{"compound": "WRh3 deposited on H-terminated diamond(111)", "method": "ML-r2SCAN with HSE06 band edges", "remark": "this method failed a lab check", "Ec − EF at the interface [eV]": 4.60}
{"compound": "TiB deposited on ZnO(10-10)", "method": "ML-r2SCAN with HSE06 band edges", "remark": "this method failed a lab check", "Ec − EF at the interface [eV]": -0.16}
{"compound": "Bi deposited on GaN(0001)", "method": "ML-r2SCAN with HSE06 band edges", "remark": "this method failed a lab check", "Ec − EF at the interface [eV]": 0.67}
{"compound": "ReB2 on AlN(10-10)", "method": "ML-r2SCAN with HSE06 band edges", "remark": "this method failed a lab check", "Ec − EF at the interface [eV]": 2.41}
{"compound": "CaBi2 deposited on BAs(001)", "method": "ML-r2SCAN with HSE06 band edges", "remark": "this method failed a lab check", "Ec − EF at the interface [eV]": 1.27}
{"compound": "TiCu2Al deposited on GaN(10-10)", "method": "ML-r2SCAN with HSE06 band edges", "remark": "this method failed a lab check", "Ec − EF at the interface [eV]": 0.66}
{"compound": "ZrGa2 on SiGe(110)", "method": "ML-r2SCAN with HSE06 band edges", "remark": "this method failed a lab check", "Ec − EF at the interface [eV]": 0.52}
{"compound": "PdTe deposited on 6H-SiC(0001)", "method": "ML-r2SCAN with HSE06 band edges", "remark": "this method failed a lab check", "Ec − EF at the interface [eV]": 0.99}
{"compound": "TiCr2 deposited on GaN(0001)", "method": "ML-r2SCAN with HSE06 band edges", "remark": "this method failed a lab check", "Ec − EF at the interface [eV]": 0.52}
{"compound": "VNi2Ga deposited on 6H-SiC(000-1)", "method": "ML-r2SCAN with HSE06 band edges", "remark": "this method failed a lab check", "Ec − EF at the interface [eV]": 1.06}
{"compound": "HfPd3 deposited on Si(111)", "method": "ML-r2SCAN with HSE06 band edges", "remark": "this method failed a lab check", "Ec − EF at the interface [eV]": 0.61}
{"compound": "TaPt3 on Si(111), with segregated Ti", "method": "ML-r2SCAN with HSE06 band edges", "remark": "this method failed a lab check", "Ec − EF at the interface [eV]": 0.62}
{"compound": "ErSb deposited on diamond(110)", "method": "ML-r2SCAN with HSE06 band edges", "remark": "this method failed a lab check; 4f levels left out", "Ec − EF at the interface [eV]": 4.19}
{"compound": "ScB12 deposited on Si(111), with segregated S", "method": "ML-r2SCAN with HSE06 band edges", "remark": "this method failed a lab check", "Ec − EF at the interface [eV]": 0.33}
{"compound": "HfRu on BAs(110)", "method": "ML-r2SCAN with HSE06 band edges", "remark": "this method failed a lab check", "Ec − EF at the interface [eV]": 1.39}
{"compound": "MgGa2 deposited on ZnSe(001)", "method": "ML-r2SCAN with HSE06 band edges", "remark": "this method failed a lab check", "Ec − EF at the interface [eV]": 0.54}